Output of a DFT surrogate for real and hypothetical materials (not first-principles results)

Calculations on CrSe2 (space group R3m) with ML-r²SCAN+rVV10 (remark: without LO-TO splitting) yield a highest zone-center phonon frequency of 343 cm-1.